Surrogate-model predictions

Fm-3m Ag(100) on P6/mmm AlB2(10-12)
functional: surrogate r2SCAN+rVV10
work of separation: 1.98 J/m²

F-43m ZnTe(110) on P2/c ScNbO4(110)
functional: surrogate r2SCAN+rVV10
work of separation: 0.38 J/m²

Fd-3m Ti2C (110) on Pm-3m VTc (100)
functional: surrogate r2SCAN+rVV10
work of separation: 5.03 J/m²

P63/mmc Mg (0001) on P63/mmc Ti2InN (0001)
functional: surrogate r2SCAN+rVV10
work of separation: 3.14 J/m²

Cmmm Ta5B6(010) on Fm-3m PtIn2(111)
functional: surrogate r2SCAN+rVV10
work of separation: 2.79 J/m²

I4/mmm SrO2(001) on F-43m AlAs(100)
functional: surrogate r2SCAN+rVV10
work of separation: 1.37 J/m²

Ccce AuSn4(001) on I4/mmm Sr4As2O(001)
functional: surrogate r2SCAN+rVV10
remark: this method failed a lab check: work of separation
work of separation: 1.03 J/m²

P-62m TaN (10-10) on Pm-3m YZn (100)
functional: surrogate r2SCAN+rVV10
work of separation: 3.89 J/m²